Neural-network predictions for known or invented materials (not calculations)

| Formula | Space group | System | Theory | Remark | Transition level ε(+/0) measured from the VBM [eV] |
|---|---|---|---|---|---|
| Na3Li4Si2F17 | P2/m, No. 10 | Na-site Mg (MgNa) | ML-HSE06 | further charges may be stable | 5.84 |